TiCa3O5 (C2/m, #12), (110) surface plane
functional: ML-r²SCAN
γ_surf: 1.0 J/m^2